{"formula": "rhombohedral La₄Ti₃O₁₂(10-14)/cubic InP(110) stack", "xc": "ML-r2SCAN+rVV10", "remark": "this method failed a lab check", "work of separation [J/m2]": 0.97}
{"formula": "orthorhombic LaRh(010)/cubic GaSb(111)A stack", "xc": "ML-r2SCAN+rVV10", "remark": "this method failed a lab check", "work of separation [J/m2]": 1.76}
{"formula": "F-43m ZnTe(110) on F-43m ZnTe(110), fit 2", "xc": "ML-r2SCAN+rVV10", "remark": "this method failed a lab check", "work of separation [J/m2]": 0.96}
{"formula": "tetragonal Bi₂MgO₆(100)/hexagonal PtSb(10-10) stack", "xc": "ML-r2SCAN+rVV10", "remark": "this method failed a lab check", "work of separation [J/m2]": 1.67}